Values estimated by a neural network for known or invented materials (not calculations):

When the Sn (100)/ZrO$_{2}$ (111) (baddeleyite structure) interface is calculated with ML-r2SCAN+rVV10 (remark: this method failed a lab check), the work of separation is 0.5 J/m². When the (031) surface of V3Zn18As3O4 (Immm) is calculated with ML-r²SCAN, the work function is 4.3 eV. We ran ML-r²SCAN on monoclinic Sr$_{2}$PdSn$_{8}$ (P2/m) and found that its formation energy is -0.3 eV per atom. When a substitutional W impurity at the Ta site (W$_{Ta}$) in tetragonal TlBa$_{6}$In$_{2}$Ta$_{3}$O$_{18}$ (I4/m) is calculated with ML-DD-RSH-CAM (remark: further charges may be stable), the transition level above valence band (+1/0) is 4.2 eV. We ran ML-r²SCAN on tetragonal ZnRu$_{5}$Al$_{4}$ (P4/mmm) and found that its shear modulus is 112 GPa. When monoclinic Sc$_{2}$Mg$_{3}$Zn$_{2}$ (C2/m) is calculated with ML-r²SCAN, the predicted band gap is 0.0 eV. When a (0 1 0) slab of monoclinic FeSeF$_{7}$ (P2$_{1}$/c) (from the bulk band edges) is calculated with ML-HSE06, the ionization energy is 10.4 eV. We ran ML-r2SCAN on a learned potential's paths on Ga migration by the vacancy mechanism in ScGa4As5 (Pca21) (charge: 3, path: the easiest) and found that its migration barrier is 1.3 eV. We ran ML-r2SCAN+rVV10 on the Ir (111)/LaPO$_{4}$ (010) (monazite structure) interface (remark: this method failed a lab check) and found that its work of separation is 0.7 J/m². When a (02$\bar{2}$1) slab of rhombohedral LiMgCl$_{3}$ (R3c) is calculated with ML-r2SCAN+rVV10, the surface energy is 0.5 J/m². We ran ML-r2SCAN with HSE06's shift on glassy Hf$_{0.43}$Te$_{0.42}$B$_{0.15}$O$_{1.925}$ (remark: a learned potential made the glass; this method failed a lab check) and found that its predicted Tauc gap is 4.0 eV. When Ba2SrF8 (C2/m) is calculated with ML-r²SCAN, the electron effective mass is 13 electron masses. We ran ML-PBEsol on Sn3AsTeSe (C2/m) and found that its shear modulus is 24 GPa. When orthorhombic Li$_{3}$CoMnAlBi$_{2}$O$_{8}$ (C222) is calculated with ML-r2SCAN+U, the shear modulus is 40 GPa. When the β-Ga$_{2}$O$_{3}$/β-Al$_{x}$In$_{1-x}$GaO$_{3}$ (x = 0.5) interface, pseudomorphic on β-Al$_{0.5}$Ga$_{1.5}$O$_{3}$(010) is calculated with an ML model of a dielectric-dependent hybrid+SOC (remark: this method failed a lab check), the hole barrier from the first layer into the second is -0.3 eV. When P63/mmc Be(0001) on R-3c TeO3(01-12), fit 4 is calculated with ML-r2SCAN+rVV10 (remark: this method failed a lab check), the work of separation is 6.1 J/m². We ran ML-r²SCAN on tetragonal Pt$_{15}$PdGa$_{4}$ (P4/mmm) and found that its predicted band gap is 0.0 eV. When P4/nmm BaHI(001) on R-3m LiCoO2(10-14) is calculated with ML-r2SCAN+rVV10 with HSE06 band edges, the valence offset (film less substrate) is 0.3 eV. We ran ML-r²SCAN on orthorhombic Mn$_{6}$NbO$_{8}$ (Cmmm) and found that its formation energy is -2.1 eV per atom. We ran ML-r2SCAN+rVV10 on Tl2Pb3Br8 (C2/m) and found that its bulk modulus is 16 GPa. We ran ML-r2SCAN with HSE06 band edges on NbRh$_{3}$ in contact with GaP (100) (remark: this method failed a lab check) and found that its electron barrier is 1.1 eV. We ran ML-r2SCAN+rVV10 on the Pd (111)/Mo$_{2}$N (100) (anti-anatase structure) interface (remark: this method failed a lab check) and found that its work of separation is 3.8 J/m². When crystalline NbAlN$_{2}$ on an amorphous ZrO$_{2}$ substrate is calculated with ML-r²SCAN (remark: a learned potential made the glass), the unrelaxed work of separation is 3.1 J/m². We ran ML-r2SCAN+rVV10 with HSE06 band edges on cubic HoRh (110)/tetragonal AgInTe$_{2}$ (110), fit 2 (remark: this method failed a lab check; 4f levels left out) and found that its electron barrier is -0.1 eV.